Neural-network predictions for possibly hypothetical materials (not calculations).

ML-r2SCAN+rVV10 run on Al2In2Se3S3 (Pmmm) finished: shear modulus μ = 22.4 GPa
ML-r2SCAN+rVV10 with HSE06 band edges run on Fe(110)/LaOCl(001) interface finished: Schottky barrier Φn = 1.55 eV
ML-r2SCAN run on trigonal B3AsO6 (P3m1, #156) finished: effective mass of holes = 3.4 mₑ
ML-HSE06 + SOC run on Si0.03125Ge0.96875/Si0.625Ge0.375 on GaAs(001) (remark: this method failed a lab check) finished: hole barrier from Si0.03125Ge0.96875 into Si0.625Ge0.375 = 0.39 eV
ML-r2SCAN+rVV10 run on Nb3Cl8 (2L) (remark: this method failed a lab check) finished: work of adhesion (Wad) = 0.232 J m⁻²
ML-HSE06 run on Li6Ge2O7 (P21/c) finished: estimated energy gap = 5.76 eV
ML-HSE06 run on Mg2SiO4 (Fd-3m), Li on Mg's site (remark: further charges may be stable) finished: E(−/0) - E_VBM = 0.94 eV
ML-r2SCAN+rVV10 with HSE06 band edges run on Co(0001) on Ta2O5(111) (B-type pentoxide structure) finished: Schottky barrier Φn = 1.12 eV
an ML model of a dielectric-dependent hybrid + SOC run on LaScO3/BaTiO3 interface, coherently strained to (001)-oriented LaGa0.75Sc0.25O3 (remark: this method failed a lab check) finished: electron barrier from LaScO3 into BaTiO3 = -2.83 eV
ML-r2SCAN+rVV10 run on Fe(110)/B-ended AlB2(10−14) interface (remark: this method failed a lab check) finished: separation work = 3.76 J m⁻²
ML-HSE06 run on monoclinic Be3Se2S (Cc, #9), S(Be) (remark: further charges may be stable) finished: E(−/0) - E_VBM = 2.05 eV
ML-r2SCAN run on ZrO2–crystalline Ti3Lu interface (remark: a learned potential made the glass; this method failed a lab check) finished: eWF = 3.50 eV